compound, method, remark, mean bond length [Å]
"Fe-Hf-B metallic glass (15 at.% Hf and 10 at.% B, balance Fe)", ML-DFT-r2SCAN, a learned potential made the glass, 2.615
"a-C-Si-H-O (18 at.% Si, 11 at.% H and 5 at.% O, balance C, 2.503 g/cc)", ML-r²SCAN+rVV10, a learned potential made the glass, 1.648
"Co-P-C metallic glass (26 at.% P and 6 at.% C, balance Co)", ML-DFT-r2SCAN, a learned potential made the glass, 2.419
amorphous indium zinc germanium oxide (In0.8Zn0.14Ge0.06O1.46), ML-r²SCAN+rVV10, a learned potential made the glass, 2.124
"a-Si0.277C0.404N0.319:H (6 at.% H, 2.848 g/cc)", ML-r²SCAN+rVV10, a learned potential made the glass, 1.657
"a-Se-As-S (10 at.% As and 5 at.% S, balance Se)", ML-r²SCAN+rVV10, a learned potential made the glass, 2.362
"amorphous niobium tantalum hafnium oxide (Ta/(Nb+Ta+Hf) = 0.29, Hf/(Nb+Ta+Hf) = 0.14)", ML-r²SCAN+rVV10, a learned potential made the glass, 1.981
"a-SiAlZrON (25.9 at.% Si, 11.4 at.% Al, 2 at.% Zr, 37.1 at.% O and 23.7 at.% N)", ML-r²SCAN+rVV10, a learned potential made the glass, 1.760
"a-AlLaYON (38.5 at.% Al, 4.2 at.% La, 3.7 at.% Y, 21.4 at.% O and 32.1 at.% N)", ML-r²SCAN+rVV10, a learned potential made the glass, 2.003
"a-Al-Si-Ge-Se (16 at.% Si, 11 at.% Ge and 9 at.% Se, balance Al)", ML-r²SCAN+rVV10, a learned potential made the glass, 2.580
amorphous Al62Y14Sn13Hf11 oxynitride with 19% N, ML-r²SCAN+rVV10, a learned potential made the glass, 1.998
amorphous Se37K34Ta15P14 oxide, ML-r²SCAN+rVV10, a learned potential made the glass, 2.283